Output of a DFT surrogate (not calculations)

interface of In₀.₁₂₅Al₀.₃₇₅Ga₀.₅N with In₀.₀₆₂₅Al₀.₃₁₂₅Ga₀.₆₂₅N on a (0001) AlN substrate by ML-HSE06 with spin–orbit coupling → predicted energy gap of In₀.₁₂₅Al₀.₃₇₅Ga₀.₅N 3.3 eV
AlN/In0.3125Al0.4375Ga0.25N on AlN(0001) by ML-HSE06 with spin–orbit coupling → predicted energy gap of AlN 5.3 eV
interface of In₀.₂₅Al₀.₆₈₇₅Ga₀.₀₆₂₅As with GaAlSb (Ga content 56.25%) on a (110) GaAs substrate by ML-HSE06 with spin–orbit coupling → predicted energy gap of In₀.₂₅Al₀.₆₈₇₅Ga₀.₀₆₂₅As 1.6 eV
GaAs/GaAs0.3125P0.6875 on GaP(001) by ML-HSE06 with spin–orbit coupling → predicted energy gap of GaAs 1.4 eV
Si/In0.25Al0.5Ga0.25P on Si(001) by ML-HSE06 with spin–orbit coupling → predicted energy gap of Si 1.2 eV
interface of GaAs with GaAsSb (Sb content 68.75%) on a (001) GaAs substrate by ML-HSE06 with spin–orbit coupling → predicted energy gap of GaAs 1.3 eV
In0.4375Ga0.5625Sb/In0.125Al0.75Ga0.125Sb on InAs(001) by ML-HSE06 with spin–orbit coupling → predicted energy gap of In₀.₄₃₇₅Ga₀.₅₆₂₅Sb 0.33 eV
interface of Zn₀.₀₆₂₅Cd₀.₄₃₇₅Mg₀.₅Se with CdMgTe (Cd content 37.5%) on a (001) GaAs₀.₉₃₇₅P₀.₀₆₂₅ substrate by ML-HSE06 with spin–orbit coupling → predicted energy gap of Zn₀.₀₆₂₅Cd₀.₄₃₇₅Mg₀.₅Se 2.2 eV